# Neural-network predictions for possibly hypothetical materials (not first-principles results)

According to ML-r2SCAN, Hf2Si on β-Ga2O3(-201) has an interface energy of -3.46 J/m².

According to ML-r2SCAN, a Zr5Si3/ZnO(0001) Schottky junction has an interface energy of -2.87 J/m².

According to ML-r2SCAN, a FeSn/6H-SiC(0001) Schottky junction has an interface energy of 2.26 J/m².

According to ML-r2SCAN, a VPd3/Si(110) Schottky junction has an interface energy of -0.86 J/m².

According to ML-r2SCAN, a Sc5Si3/H-terminated diamond(111) Schottky junction has an interface energy of 0.53 J/m².

At the ML-r2SCAN level, a Ni3Sb/ZnTe(110) Schottky junction shows an interface energy of 0.84 J/m².

At the ML-r2SCAN level, a TiSi/CdS(000-1) Schottky junction shows an interface energy of -0.10 J/m².

At the ML-r2SCAN level, an α-FeSi2/AlGaSb2(110) Schottky junction shows an interface energy of 1.59 J/m².

According to ML-r2SCAN, a LaZn5/GaAs(110) Schottky junction has an interface energy of 0.22 J/m².

At the ML-r2SCAN level, YPt2 on SiGe(110) shows an interface energy of 0.12 J/m².

At the ML-r2SCAN level, a MnSi/Cd2SeTe(110) Schottky junction shows an interface energy of 2.13 J/m².

At the ML-r2SCAN level, an YGa2/InGaAs2(001) Schottky junction shows an interface energy of 0.07 J/m².

According to ML-r2SCAN, a ScCu/Si(001) Schottky junction has an interface energy of -0.60 J/m².

According to ML-r2SCAN, a CuAl/3C-SiC(110) Schottky junction has an interface energy of 2.34 J/m².

At the ML-r2SCAN level, a LaTe/ZnO(0001) Schottky junction shows an interface energy of -1.80 J/m².

According to ML-r2SCAN, a Zr3In/4H-SiC(0001) Schottky junction has an interface energy of 0.54 J/m².

According to ML-r2SCAN, a ScPt/Ge(111) Schottky junction has an interface energy of 0.35 J/m².

At the ML-r2SCAN level, CoSn2 on GaN(10-10) shows an interface energy of 1.40 J/m².

At the ML-r2SCAN level, a Ni3Sn4/F-terminated diamond(110) Schottky junction shows an interface energy of -3.91 J/m².

According to ML-r2SCAN, a LuSi/Ge(111) Schottky junction has an interface energy of 0.27 J/m².

At the ML-r2SCAN level, a Hf5Ga3/InAs(110) Schottky junction shows an interface energy of -0.07 J/m².

At the ML-r2SCAN level, a Mo3Ga/InP(001) Schottky junction shows an interface energy of 0.84 J/m².

According to ML-r2SCAN, ScCu on BeTe(110) has an interface energy of -0.59 J/m².

According to ML-r2SCAN, a ScAu/6H-SiC(000-1) Schottky junction has an interface energy of 1.49 J/m².

At the ML-r2SCAN level, a NiAs2/ZnS(110) Schottky junction shows an interface energy of 1.22 J/m².

According to ML-r2SCAN, a Ca2In/ZnS(001) Schottky junction has an interface energy of -2.20 J/m².

At the ML-r2SCAN level, Ag3Sn on CdTe(110) shows an interface energy of 0.53 J/m².

At the ML-r2SCAN level, Ni3Si on GaN(0001) shows an interface energy of 1.85 J/m².

According to ML-r2SCAN, a Eu/InGaAs2(001) Schottky junction has an interface energy of -3.55 J/m².

According to ML-r2SCAN, a Ca/β-Ga2O3(100) Schottky junction has an interface energy of -6.12 J/m².

At the ML-r2SCAN level, a V3Si/InP(110) Schottky junction shows an interface energy of 0.57 J/m².

At the ML-r2SCAN level, a VP/InGaP2(001) Schottky junction shows an interface energy of 1.32 J/m².